ML estimates for materials that may not exist

- amorphous Hf86Pb14 oxide: ML-r2SCAN+rVV10 (remark: a learned potential made the glass) formation energy -3.48 eV per atom
- a-C₃₉Ti₃₁Ni₃₀ (2.321 g/cm3): ML-r2SCAN+rVV10 (remark: a learned potential made the glass) formation energy -0.18 eV per atom
- melt-quenched amorphous N₄₀Zr₆₀ (2.510 g/cm3): ML-r2SCAN+rVV10 (remark: a learned potential made the glass) formation energy -1.34 eV per atom
- amorphous Zr65Ta24Al11 oxide: ML-r2SCAN+rVV10 (remark: a learned potential made the glass) formation energy -3.45 eV per atom
- melt-quenched amorphous B₂O₃-TiO₂-SrO (molar ratio 42.9:42.9:14.3): ML-r2SCAN+rVV10 (remark: a learned potential made the glass) formation energy -2.86 eV per atom
- amorphous Hf75Ti20Al5 oxide: ML-r2SCAN+rVV10 (remark: a learned potential made the glass) formation energy -3.63 eV per atom
- amorphous Zn62In25Si13 oxide: ML-r2SCAN+rVV10 (remark: a learned potential made the glass) formation energy -1.85 eV per atom
- amorphous Fe49B31Nb8Ti12: ML-r²SCAN (remark: a learned potential made the glass) formation energy -0.13 eV per atom
- amorphous Zr66Si34 oxide: ML-r2SCAN+rVV10 (remark: a learned potential made the glass) formation energy -3.40 eV per atom
- melt-quenched amorphous TiO₂-HfO₂-SiO₂ (44 mol% HfO₂ and 7 mol% SiO₂, balance TiO₂): ML-r2SCAN+rVV10 (remark: a learned potential made the glass) formation energy -3.46 eV per atom
- a-W₆₈B₂₉P₃: ML-r²SCAN (remark: a learned potential made the glass) formation energy 0.10 eV per atom
- melt-quenched amorphous SiO₂-B₂O₃-ZrO₂ (molar ratio 62.9:12.4:24.7): ML-r2SCAN+rVV10 (remark: a learned potential made the glass) formation energy -3.00 eV per atom